Calculated results with some random noise added

formula, system, functional, ε(+2/+1) referenced to the valence band edge [eV]
bixbyite In2O3, N_O-Zn_In complex, approximate HSE06, 2.22